formula; space group; functional; estimated band gap [eV]
Nb4TiLaS12; R-3m, no. 166; ML-r2SCAN+rVV10; 0.0
Al2NpO8P; P2_1, no. 4; ML-r2SCAN; 1.4